Crystal, Symmetry, System, Theory, Solution enthalpy referenced to the pure solute element [eV]
bismuth (Bi), "C2/m, No. 12", In at infinite dilution, ML-r²SCAN+rVV10, 0.19